Estimates from a network trained on simulations

Calculations on SnScNaN2 in P6_3mc with ML-r²SCAN+rVV10 yield a hole mass of 0.73 m_e.

With ML-r2SCAN, we obtain for Ta2BiCs3O8 in P-3m1 a hole mass of 3.5 m_e.